Output of a DFT surrogate for materials that may not exist

formula; space group; functional; estimated band gap [eV]
YGaTe; Imma; ML-r²SCAN+rVV10; 0.00